Estimates for ideal, clean interfaces

formula & theory & remark & result \\
\hline
CuAu(101) coating on TiO2-terminated BaTiO₃(001) (cubic perovskite type) & ML-r2SCAN+rVV10 & this method failed a lab check: a work of adhesion's change between two substrates & separation work 1.19 J/m2 \\
Fe(110) coating on PbF₂(111) (fluorite type) & ML-r2SCAN+rVV10 & this method failed a lab check: a work of adhesion's change between two substrates & separation work 1.17 J/m2 \\
GaSe(0001) [P6₃/mmc] grown on rhombohedral RbLaS₂(0001) & ML-r2SCAN+rVV10 & - & ideal work of separation (W_sep) 0.14 J/m2 \\
P63/mmc Ti(10-10) on P42/mnm MgH2(110) & ML-r2SCAN+rVV10 & this method failed a lab check: work of separation & ideal work of separation (W_sep) 2.52 J/m2 \\